Machine-learning estimates for possibly hypothetical materials (not simulated directly):

1. Al(100) deposited on GaPO$_4$(0001), coincidence cell 2: ML-r2SCAN+rVV10 with HSE06 band edges (remark: this method failed a lab check) electron barrier height 1.60 eV
2. Al$_7$CaLa$_3$O$_{18}$Si [P$\bar{1}$]: ML-HSE predicted energy gap 6.22 eV
3. amorphous H-C (39 at.% C, balance H, 2.033 g/cc): ML-r2SCAN+rVV10 (remark: a learned potential made the glass) Young's modulus of elasticity 172 GPa
4. amorphous SiO$_2$ with an AgRe metal gate: ML-r²SCAN (remark: a learned potential made the glass; this method failed a lab check) eWF 3.89 eV